Zn6CuTi [P4/mmm] / ML-r²SCAN / visible light transmittance of a 10 nm film 16.1 %
MnMoCa [Imma] / ML-r²SCAN / Weiss constant θ -578 K
BiScO3 [P63/mmc], (10-11) surface plane / ML-r²SCAN / azimuthally averaged tensile surface stress 0.46 N/m
Lu4CaSe8 [P3m1], at 300 K / ML-r²SCAN / median group velocity of heat-carrying phonons 1.56 km s⁻¹
orthorhombic Y4C5(010)/hexagonal Ru(0001), fit 3 / ML-r2SCAN+rVV10 / contact potential difference Φ(Y4C5) − Φ(Ru) -1.96 eV
Ta4Li2O11 [R-3c] / ML-r²SCAN / average volume per atom 11.6 Å3/atom
CoZn3O5 [P212121] / ML-r²SCAN / average volume per atom 10.5 Å3/atom
Hf2PtS5 [P-3m1] / ML-r2SCAN+rVV10 / DOS(EF) 0.201 per eV per atom